# Machine-learning estimates (not first-principles results)

compound, symmetry, system, theory, remark, result
Mo(In) alloy at 450 K, -, -, ML-r²SCAN, -, Gibbs free energy of grain boundary segregation -0.95 eV
RaZrO3, No. 57, (102) surface, ML-r²SCAN, -, E_surf 1.08 J m⁻²
Mg(10-10) contact to 1L GaTe, -, -, ML-r2SCAN+rVV10, -, energy per unit area to separate the interface into unrelaxed slabs 0.32 J m⁻²
Rb5Tm5Mg5Te6S9, No. 63, -, ML-r2SCAN+rVV10, -, ΔHf -1.76 eV/atom
"ZrIr3 on Si(110), with segregated Mg", -, -, ML-r2SCAN with HSE06 band edges, this method failed a lab check, electron Schottky barrier 0.55 eV
amorphous Y2O3/Si interface, -, -, "ML-r2SCAN with hybrid band edges, after melting in r2SCAN", this method failed a lab check, conduction band offset (insulator relative to the semiconductor) 1.56 eV
K4ZrTe4, No. 137, -, ML-r2SCAN+rVV10, without LO-TO splitting, top zone-centre optical mode 232 cm⁻¹
Sr2In2Ga, No. 12, (10-1) surface, ML-r²SCAN, -, work function 2.90 eV
K2HfO3, No. 62, (100) surface, ML-r2SCAN+rVV10, -, E_surf 0.61 J m⁻²
LaY3BiSb3Te12, No. 5, -, ML-vdW-DF-cx, -, predicted bandgap energy 0.70 eV
Ca3ZnO4, No. 8, temperature: 300, ML-r²SCAN, -, "directionally averaged lattice thermal conductivity κl at 300 K for a monoisotopic composition (Peierls–Boltzmann equation, r2SCAN) 8.4 W/(m K)"
CaNi2Al5, No. 71, (123) surface, ML-RPBE, -, ΔE_H (RPBE) -0.40 eV
LaRh3Ge2, No. 74, "single Rh ↔ Ge site swap, charge: 0", ML-r²SCAN, -, energy cost of swapping two nearby atoms 2.82 eV
MgBe3Po4, P-43m, Po on Be's site, ML-r2SCAN with HSE06 band edges, further charges may be stable, E(0/+1) - E_VBM 0.45 eV
CaBaIr, R-3m, (10-11) surface, ML-RPBE, -, ΔE_H (RPBE) -0.57 eV
Pb(111) contact to 1L α-In2Se3 (octahedral In down), -, -, ML-r2SCAN+rVV10, -, energy per unit area to separate the interface into unrelaxed slabs 0.52 J m⁻²
PdTe/α-Ga2O3(11-20), -, -, ML-r²SCAN, -, interfacial energy 1.41 J m⁻²
Ce3Sn7, No. 65, (201) surface, an ML model of the study of adsorption in HSE06+D4 (starting from r2SCAN's structures), -, energy change on hydrogen adsorption using the HSE06 hybrid functional with Grimme's D4 dispersion -0.11 eV
Ga0.6875In0.3125Sb–Ga0.875Al0.125Sb heterointerface on a (001) InP substrate, -, -, ML-HSE06+SOC, this method failed a lab check, valence-band offset (first layer minus the second layer) 0.18 eV
IrO2(110) contact to 1L WSSe (S side down), -, -, ML-r2SCAN+rVV10 with HSE06 band edges, this method failed a lab check, electron Schottky barrier 1.41 eV
MgAuF6, No. 2, -, ML-HSE06, -, high-frequency dielectric constant ε∞ 2.78
CrSnO3, R-3, -, ML-r2SCAN+rVV10 and PBEsol+U, -, εs 10.8
K4Cu2Te2S, No. 5, -, ML-r2SCANh, -, εs 6.8
NbV4Fe3Au2, No. 2, -, ML-r²SCAN, -, ωp 2.53 eV